The following values are all machine-learning estimates of the named functional's results, rather than calculations or measurements. Some random noise has been added.

[surrogate HSE06] The pairing energy (isolated neutral defects minus neutral pair, positive if bound) for a single As atom replacing Ga as a nearest neighbour of the S_Sb substitutional defect in zinc-blende GaSb is 0.98 eV.
Question: For Ca on the La sublattice as a nearest neighbour of Bi at a site normally held by La in La2O3, what is the neutral complex binding energy in surrogate HSE06? Answer: about 3.4 eV.
Result for interstitial Li immediately neighbouring the Nb-on-Ce substitution in fluorite CeO2, surrogate HSE06 level, neutral complex binding energy: 1.6 eV.
At the surrogate HSE06 level, the binding energy (cost of moving the two defects far apart, all species neutral) for the H_O substitutional defect next to interstitial Mo in monoclinic ZrO2 is 2.43 eV.
Within surrogate HSE06, the pair binding energy (energy of the isolated neutral defects minus that of the neutral pair) for interstitial N adjacent to interstitial Li in Si2N2O (Cmc21) comes to about 3.5 eV.
Result for the Te-on-C substitution and the Zr interstitial side by side in 4H-SiC, surrogate HSE06 level, neutral binding energy (referenced to the two isolated neutral defects, positive if pairing is favoured): 0.2 eV.
For a defect pair in monolayer MoTe2 with a single Pt atom replacing Te next to an adsorbed Mn atom (remark: all defects neutral), we find the surrogate HSE06 pairwise binding energy to be about 1.8 eV.
For the binding energy of the O_i defect and a single F interstitial side by side in GaP (F-43m) (remark: all defects neutral), surrogate HSE06 yields 1.6 eV.
Surrogate HSE06 | a pair of adjacent defects in GeO2 (P42/mnm) comprising Co at an interstitial site and In substituting for Ge (remark: all defects neutral) | pair binding energy | 4.04 eV
Method: surrogate HSE06; property: pair dissociation energy (energy needed to split the neutral pair into isolated neutral defects); structure: a single Zn vacancy directly beside Si on the S sublattice in ZnS (F-43m); value: 2.42 eV.
Entry for Pt at a site normally held by In and the Nb_In substitutional defect on neighbouring sites in crystalline InGaZnO4, with Ga and Zn ordered in rows (remark: all defects neutral): surrogate HSE06 defect-defect binding energy = -0.44 eV.
Within surrogate HSE06, the pair binding energy for zinc-blende ZnTe with a single Ni interstitial sitting right next to a single H atom replacing Te (remark: all defects neutral) comes to about 1.8 eV.
Modelling the Pd-on-Mo substitution adjacent to Re at a site normally held by Mo in monolayer MoS2 with surrogate HSE06, one finds that the binding energy (drop in energy from two distant neutral defects to one neutral pair) is about 0.8 eV.
The binding energy for a complex of one Cr atom in an interstitial position and the O-on-As substitution at nearest-neighbour separation in GaAs (F-43m) (remark: all defects neutral), according to surrogate HSE06, is about 1.35 eV.
Here the pair binding energy (energy of the isolated neutral defects minus that of the neutral pair) for a single In vacancy and Ta at a site normally held by Zn on neighbouring sites in crystalline InGaZnO4, with Ga and Zn ordered in rows is given by surrogate HSE06 as 4.60 eV.
In the case of monolayer MoS2 with Cr substituting for Mo sitting right next to a single As atom replacing S, the binding energy (energy released when two neutral defects form a neutral pair) from surrogate HSE06 is 0.9 eV.
If you need the binding energy (energy released when two neutral defects form a neutral pair) for S on the O sublattice directly beside Te occupying one O site in θ-Al2O3, surrogate HSE06 gives about -1.87 eV.
